Output of a DFT surrogate for materials that may not exist

According to ML-r2SCAN+rVV10, Er6 O5 Rb2 Se5 (Pnma) has a m_h* of 1.02 mₑ.